Estimated by a model fitted to DFT

Within ML-estimated HSE, interstitial gallium paired with a manganese interstitial in cubic gallium(III) arsenide (remark: shallow levels aren't counted) is found to have a transition level above valence band (+2/+1) of 0.67 eV.

Within ML-predicted HSE, a vacancy of Ti next to interstitial Cr in rutile TiO2 (P42/mnm) (remark: shallow levels aren't counted) is found to have a transition level above valence band (+3/+2) of 0.65 eV.

Oxygen-site phosphorus paired with oxygen-site sulfur in α-quartz silicon dioxide (P3221) was studied in estimated HSE (remark: shallow levels aren't counted), where its transition level above valence band (+1/0) equals 3.67 eV.

Within ML-HSE, zirconium-site scandium paired with a chlorine interstitial in zircon (ZrSiO4) (remark: shallow levels aren't counted) is found to have a transition level above valence band (0/-1) of 3.73 eV.

Within estimated HSE, arsenic-site gallium paired with boron-site zirconium in c-boron monoarsenide (remark: shallow levels aren't counted) is found to have a transition level above valence band (0/-1) of 0.67 eV.

Silicon on the nitrogen site paired with an iron interstitial in β-trisilicon tetranitride was studied in ML-HSE (remark: shallow levels aren't counted), where its transition level above valence band (+2/+1) equals 2.16 eV.

Within ML-HSE, iodine at a substitutional site paired with a manganese interstitial in diamond cubic elemental silicon (remark: shallow levels aren't counted) is found to have a transition level above valence band (+2/+1) of 0.52 eV.

Within ML-estimated HSE, gallium-site indium paired with a nitrogen vacancy in wurtzite gallium(III) nitride (remark: shallow levels aren't counted) is found to have a transition level above valence band (+3/+2) of 0.16 eV.

Within ML-estimated HSE, oxygen-site arsenic paired with a manganese interstitial in beta-gallia (remark: shallow levels aren't counted) is found to have a transition level above valence band (+4/+3) of 1.21 eV.

A sulfur vacancy paired with a copper interstitial in molybdenite (molybdenum(IV) sulfide) (P63/mmc) was studied in ML-HSE (remark: shallow levels aren't counted), where its transition level above valence band (+1/0) equals 0.21 eV.

Boron-site tungsten paired with boron-site yttrium in cubic boron nitride was studied in ML-estimated HSE (remark: shallow levels aren't counted), where its transition level above valence band (+1/0) equals 4.24 eV.

Within surrogate HSE, zirconium-site silver paired with zirconium-site lanthanum in hafnium zirconate (HfZrO4) (Pc) (an ordered alloy) (remark: shallow levels aren't counted) is found to have a transition level above valence band (0/-1) of 0.91 eV.